These calculated values have been blurred a little, so none is exact

[approximate HSE06] c-boron nitride, nearest-neighbor Si_{B}–V_{N} pair: E_c − ε(2+/+) = 2.92 eV